Machine-learning estimates, not calculations

Within ML-estimated HSE06, a lithium interstitial complexed with substitutional magnesium on the cerium site in ceria (cerium(IV) oxide) is found to have a binding energy E_b ((Mg_Ce–Li_i) (q = -1) formed from Mg_Ce (q = -2) + Li_i (q = +1), positive means attraction) of 0.92 eV.
Within ML-estimated HSE06, substitutional silicon on the tin site complexed with substitutional molybdenum on the tin site in rutile stannic oxide (remark: shallow levels aren't counted) is found to have a (2+/+) charge transition level above the VBM of 2.16 eV.
Within estimated r²SCAN, V_O-mediated Te_O diffusion in θ-aluminium oxide (doubly positive) is found to have a migration barrier of 3.02 eV.
Migration of the silicon interstitial in polar orthorhombic hafnium dioxide (doubly positive) was studied in surrogate HSE06, where its migration barrier equals 1.71 eV.
Within estimated HSE06, substitutional germanium on the zinc site complexed with substitutional aluminum on the zinc site in wurtzite zinc(II) oxide is found to have a binding energy E_b (neutral defects, positive means attraction) of -0.02 eV.
V_Zr-mediated B_Zr diffusion in monoclinic zirconium oxide (net charge -5) was studied in ML-r²SCAN, where its migration barrier equals 2.42 eV.
Within surrogate HSE06, a nickel interstitial complexed with substitutional sodium on the cadmium site in zinc-blende cadmium telluride is found to have a binding energy E_b ((Na_Cd–Ni_i) (q = +1) formed from Na_Cd (q = -1) + Ni_i (q = +2), positive means attraction) of 0.83 eV.
Al on Ga's site next to Cu on Ga's site in zinc-blende GaAs in F-43m was studied in estimated HSE06 (remark: shallow levels aren't counted), where its (-/2-) charge transition level below the CBM equals 0.84 eV.
Within ML-HSE06, a potassium interstitial complexed with substitutional sodium on the silicon site in α-quartz silicon dioxide in P3221 is found to have a binding energy E_b ((Na_Si–K_i) (q = -1) formed from Na_Si (q = -2) + K_i (q = +1), positive means attraction) of 3.12 eV.
Migration of the nitrogen interstitial in zinc-blende aluminum arsenide (singly positive) was studied in ML-r²SCAN, where its migration barrier equals 1.66 eV.
A substitutional palladium impurity complexed with a substitutional palladium impurity in diamond cubic silicon in Fd-3m was studied in ML-estimated HSE06 (remark: shallow levels aren't counted), where its (-/2-) charge transition level above the VBM equals 1.06 eV.
Migration of the platinum interstitial in zinc-blende boron arsenide (net charge 0) was studied in ML-r²SCAN, where its migration barrier equals 1.23 eV.
Within ML-predicted r²SCAN, migration of the zirconium interstitial in fluorite-type calcium fluoride (doubly positive) is found to have a migration barrier of 2.02 eV.
Substitutional molybdenum on the indium site complexed with substitutional lutetium on the indium site in bixbyite indium sesquioxide in Ia-3 was studied in ML-HSE06 (remark: shallow levels aren't counted), where its (3+/2+) charge transition level above the VBM equals 1.63 eV.
A nitrogen interstitial complexed with a substitutional sulfur impurity in alpha-germanium was studied in ML-HSE06 (remark: shallow levels aren't counted), where its (+/0) charge transition level below the CBM equals 0.21 eV.
Within surrogate HSE06, a lithium interstitial complexed with a silicon monovacancy in zinc-blende Si0.5Ge0.5 in F-43m (ordered alloy structure) is found to have a binding energy E_b ((V_Si–Li_i) (q = 0) formed from V_Si (q = -1) + Li_i (q = +1), positive means attraction) of 0.8 eV.
V_Si-mediated Cr_Si diffusion in 4H-silicon carbide (singly positive) was studied in ML-HSE06, where its migration barrier equals 5.68 eV.
Within estimated HSE06, substitutional zirconium on the silicon site complexed with substitutional beryllium on the silicon site in β-silicon nitride is found to have a binding energy E_b (E_F at the CBM, positive means attraction) of -1.47 eV.
An oxygen interstitial complexed with a fluorine interstitial in wurtzite gallium(III) nitride was studied in ML-estimated HSE06 (remark: shallow levels aren't counted), where its (0/-) charge transition level above the VBM equals 1.08 eV.
Within estimated HSE06, Mn on Hf's site next to interstitial Cl in HfSiO4 in I41/amd is found to have a binding energy E_b ((Mn_Hf–Cl_i) (q = -2) formed from Mn_Hf (q = -2) + Cl_i (q = 0), positive means attraction) of 1.32 eV.
Within surrogate HSE06, substitutional nitrogen on the oxygen site complexed with substitutional boron on the gallium site in beta-gallia in C2/m is found to have a binding energy E_b ((B_Ga–N_O) (q = +6) formed from B_Ga (q = +1) + N_O (q = +4) + h⁺, positive means attraction) of 1.88 eV.
Within ML-estimated HSE06, Cl on O's site next to F on O's site in wurtzite BeO in P63mc is found to have a binding energy E_b (E_F at the VBM, positive means attraction) of -0.51 eV.
Within ML-estimated r²SCAN, migration of the silicon interstitial in zinc-blende gallium antimonide (net charge 0) is found to have a migration barrier of 0.57 eV.
Within ML-predicted HSE06, substitutional strontium on the scandium site complexed with substitutional carbon on the oxygen site in cubic scandium(III) oxide is found to have a binding energy E_b (neutral defects, positive means attraction) of 3.05 eV.
A chromium interstitial complexed with substitutional gallium on the boron site in cubic boron nitride was studied in estimated HSE06, where its binding energy E_b (neutral defects, positive means attraction) equals 1.02 eV.
A beryllium interstitial complexed with substitutional yttrium on the zirconium site in ordered Hf0.5Zr0.5O2 in Pc (ordered alloy structure) was studied in ML-HSE06 (remark: shallow levels aren't counted), where its (-/3-) charge transition level above the VBM equals 5.41 eV.
Substitutional silicon on the nitrogen site complexed with substitutional manganese on the aluminum site in wurtzite aluminum nitride was studied in surrogate HSE06 (remark: shallow levels aren't counted), where its (-/2-) charge transition level above the VBM equals 3.93 eV.
Migration of the tungsten interstitial in rutile titania (doubly positive) was studied in ML-estimated r²SCAN, where its migration barrier equals 1.93 eV.
Within ML-predicted HSE06, Cu on In's site next to interstitial F in zinc-blende InP in F-43m (remark: shallow levels aren't counted) is found to have a (+/0) charge transition level above the VBM of 0.04 eV.
Within surrogate r²SCAN, V_N-mediated Cl_N diffusion in orthorhombic disilicon dinitride oxide (triply positive) is found to have a migration barrier of 4.43 eV.